Surrogate-model predictions

With surrogate r2SCAN+rVV10, we obtain for Pmn21 AgCd2GaS4(010) on I4/mcm TlInSe2(100) a work of separation of 0.36 J/m^2.

Calculations on ferroelectric orthorhombic ZrO₂(110)/CaZnF₄(112) with surrogate r2SCAN+rVV10 yield a work of separation of 1.4 J/m^2.

With surrogate r2SCAN+rVV10, we obtain for Sm(0001)/Rb₂PtCl₆(111) (remark: this method failed a lab check: work of separation) a work of separation of 2.03 J/m^2.

Calculations on Ag₂F(011̄1)/RuSb₂(010) with surrogate r2SCAN+rVV10 (remark: this method failed a lab check: work of separation) yield a work of separation of 1.23 J/m^2.

With surrogate r2SCAN+rVV10, we obtain for Nb₂Se₃(101̄)/PrMg(111) a work of separation of 1.63 J/m^2.

Calculations on Ni₃P(100)/K₂HgO₂(001) with surrogate r2SCAN+rVV10 (remark: this method failed a lab check: work of separation) yield a work of separation of 0.5 J/m^2.

Calculations on Tl(0001)/TlBr(100) with surrogate r2SCAN+rVV10 (remark: this method failed a lab check: work of separation) yield a work of separation of 0.34 J/m^2.

Calculations on Ti₃O(101̄0)/ErMg(110) with surrogate r2SCAN+rVV10 yield a work of separation of 2.65 J/m^2.

Calculations on Au(110)/Nb₂B₃(111) with surrogate r2SCAN+rVV10 yield a work of separation of 2.95 J/m^2.

Calculations on TaIr₃(100)/Ca₂GeO₄(010) with surrogate r2SCAN+rVV10 (remark: this method failed a lab check: work of separation) yield a work of separation of 1.55 J/m^2.

With surrogate r2SCAN+rVV10, we obtain for CrB(111)/TbMg(100) a work of separation of 3.28 J/m^2.

With surrogate r2SCAN+rVV10, we obtain for LuPd(110)/Ti(101̄1) a work of separation of 3.04 J/m^2.

Calculations on Be(0001) on top of PtSi(111) with surrogate r2SCAN+rVV10 (remark: this method has passed no lab check, and failed one on pairs that react) yield a work of separation of 2.4 J/m^2.

Calculations on R-3m B6As(10-11) on F-43m CdS(110) with surrogate r2SCAN+rVV10 yield a work of separation of 1.7 J/m^2.

With surrogate r2SCAN+rVV10, we obtain for Al(110)/LaNbO₄(110) (remark: this method failed a lab check: work of separation) a work of separation of 0.82 J/m^2.

Calculations on Tl(101̄1)/AgScSe₂(101̄0) with surrogate r2SCAN+rVV10 (remark: this method failed a lab check: work of separation) yield a work of separation of 0.63 J/m^2.